Values estimated by a neural network for materials that may not exist:

crystal  space group  case  theory  remark  result
Ru in Ti at 800 K  -  -  ML-DFT (r2SCAN)  -  ΔG_seg at grain boundaries -0.53 eV
MnGe2Se4  C2/m  (20-3) surface  ML-r2SCAN+U+rVV10  -  IP 5.14 eV
Zn0.75Cd0.25S0.5Te0.5/Zn0.625Cd0.375S0.8125Se0.1875 heterojunction, coherently strained to (001)-oriented ZnSe  -  -  ML-HSE06 + SOC  this method failed a lab check  barrier height for electrons going from Zn0.75Cd0.25S0.5Te0.5 to Zn0.625Cd0.375S0.8125Se0.1875 -0.38 eV
RbMoAlS4  No. 107  -  ML-hybrid DFT (HSE06)  -  ε∞ 5.15
amorphous In20Sb19Te61  -  -  ML-r2SCAN+rVV10  a learned potential made the glass  formation energy -0.16 eV atom⁻¹
PdRe2O8  No. 5  (13-1) slab  ML-DFT (r2SCAN)  -  IP 7.56 eV
TiNi3  No. 194  -  ML-DFT (r2SCAN)  -  resistivity ρ at 300 K 21.1 μΩ·cm
two-layer AsS2  -  -  ML-r2SCAN+rVV10  this method failed a lab check  interlayer separation energy 0.286 J/m2